Calculated results with some random noise added

[approximate HSE06] monoclinic HfO2 in P21/c, nearest-neighbour pair of the S_O substitutional defect and the Li interstitial (remark: some electrons of S_O–Li_i(0) may be the host's own; a level of S_O–Li_i may be missing): ε(+1/0) − E_V = 5.2 eV
[approximate HSE06] β-Ga2O3, vacancy on the Ga sublattice and one Al atom in place of a host Ga atom side by side (remark: Al_Ga–v_Ga(+1) can rearrange into a lower defect; Al_Ga–v_Ga can rearrange into a lower defect): transition level above valence band (+1/0) = 0.94 eV
[approximate HSE06] silicon, complex of substitutional P on the Si site and Bi on the Si sublattice at nearest-neighbour separation: transition level for +1/0 relative to the VBM = 0.18 eV